Surrogate-model predictions

TiSi2(001) (Cmcm) on MoB(001) (I41/amd) was studied in ML-predicted r2SCAN+rVV10, where its work of separation equals 3.43 J/m².
Within ML-predicted r2SCAN+rVV10, the Ca(111)/La2SiO5(−101) interface (remark: this method failed a lab check: a work of adhesion's change between two substrates) is found to have a work of separation of 1.01 J/m².
P63/mmc Ti(0001) on Fd-3m LuRh2(110) was studied in ML-predicted r2SCAN+rVV10, where its work of separation equals 5.11 J/m².
Within ML-predicted r2SCAN+rVV10, MoTe2(0001) (P63/mmc) on PtS(100) (P42/mmc) is found to have a work of separation of 0.9 J/m².
Within ML-predicted r2SCAN+rVV10, AlB2(10-11) (P6/mmm) on GeO2(100) (P42/mnm) (remark: this method failed a lab check: work of separation) is found to have a work of separation of 1.42 J/m².
Within ML-predicted r2SCAN+rVV10, P-42m AgIn5Se8(001) on P63/mmc InGaO3(11-20) is found to have a work of separation of 0.63 J/m².
TaNi3(010) (Pmmn) on K2Te(110) (Fm-3m) was studied in ML-predicted r2SCAN+rVV10 (remark: this method failed a lab check: work of separation), where its work of separation equals 1.17 J/m².
Within ML-predicted r2SCAN+rVV10, TiAl(101) (P4/mmm) on Sb2Te(0001) (P-3m1) is found to have a work of separation of 1.28 J/m².
Within ML-predicted r2SCAN+rVV10, HfTe5(021) (Cmcm) on Ta3N5(001) (Cmcm) (remark: this method failed a lab check: work of separation) is found to have a work of separation of 0.56 J/m².
the Ca(111)/BaF2(110) interface was studied in ML-predicted r2SCAN+rVV10 (remark: this method failed a lab check: a work of adhesion's change between two substrates), where its work of separation equals 0.62 J/m².
YbPd(111) (Pm-3m) on MgAu(100) (Pm-3m) was studied in ML-predicted r2SCAN+rVV10, where its work of separation equals 2.61 J/m².
Within ML-predicted r2SCAN+rVV10, NbGe2(10-10) (P6222) on ZrC(100) (Fm-3m) is found to have a work of separation of 2.36 J/m².
Pm-3m NbIr3(110) on Fd-3m ZnAl2O4(110) was studied in ML-predicted r2SCAN+rVV10 (remark: this method failed a lab check: work of separation), where its work of separation equals 2.28 J/m².
Within ML-predicted r2SCAN+rVV10, SrIn2P2(0001) (P63/mmc) on ZnSe(111)A (F-43m) is found to have a work of separation of 1.1 J/m².
RuO2(110) (P42/mnm) on LaNi2(110) (Fd-3m) was studied in ML-predicted r2SCAN+rVV10, where its work of separation equals 3.55 J/m².
the Li(110)/Ni2B(101) interface was studied in ML-predicted r2SCAN+rVV10 (remark: this method has passed no lab check, and failed one on pairs that react), where its work of separation equals 2.72 J/m².
MgAu(110) (Pm-3m) on TaP(101) (I41md) was studied in ML-predicted r2SCAN+rVV10, where its work of separation equals 2.07 J/m².
Within ML-predicted r2SCAN+rVV10, SrMg(110) (Pm-3m) on RuAl(111) (Pm-3m) is found to have a work of separation of 2.9 J/m².
Within ML-predicted r2SCAN+rVV10, P-43m Cu3VS4(110) on Pnma YScO3(100) is found to have a work of separation of 1.11 J/m².
LaAlO3(100) (Pm-3m) on Cu2CdSnS4(001) (I-42m) was studied in ML-predicted r2SCAN+rVV10, where its work of separation equals 0.96 J/m².
InTe(110) (Fm-3m) on SrBi2O4(100) (C2/m) was studied in ML-predicted r2SCAN+rVV10 (remark: this method failed a lab check: work of separation), where its work of separation equals 0.33 J/m².
Within ML-predicted r2SCAN+rVV10, Pm-3m ThRh3(111) on Pm-3m TmAu(100) is found to have a work of separation of 3.51 J/m².
CoSi(100) (P213) on WP2(021) (Cmc21) was studied in ML-predicted r2SCAN+rVV10, where its work of separation equals 2.09 J/m².
KHgF3(110) (Pm-3m) on SiC2N4(110) (Pn-3m) was studied in ML-predicted r2SCAN+rVV10, where its work of separation equals 0.46 J/m².
Within ML-predicted r2SCAN+rVV10, NiSb(10-11) (P63/mmc) on Ta2C(01-11) (P-3m1) is found to have a work of separation of 3.11 J/m².
Within ML-predicted r2SCAN+rVV10, CuSe2(010) (Pnnm) on Ni3Sn4(001) (C2/m) is found to have a work of separation of 1.2 J/m².
PtCoO2(0001) (R-3m) on HfRu(110) (Pm-3m) was studied in ML-predicted r2SCAN+rVV10, where its work of separation equals 6.25 J/m².
Within ML-predicted r2SCAN+rVV10, the Ir(001)/Sr-terminated SrVO3(001) interface (remark: this method has passed no lab check, and failed one on pairs that react) is found to have a work of separation of 1.6 J/m².
Within ML-predicted r2SCAN+rVV10, Ni2Ge(100) (Pnma) on HfGe2(010) (Cmcm) is found to have a work of separation of 3.25 J/m².
Tc(10-10) (P63/mmc) on NiB(111) (Cmcm) was studied in ML-predicted r2SCAN+rVV10, where its work of separation equals 4.39 J/m².
Fe(110) (Im-3m) on YPd3(111) (Pm-3m) was studied in ML-predicted r2SCAN+rVV10, where its work of separation equals 3.39 J/m².
LiTl(111) (Pm-3m) on SnNb2O6(100) (C2/c) was studied in ML-predicted r2SCAN+rVV10 (remark: this method failed a lab check: work of separation), where its work of separation equals 1.36 J/m².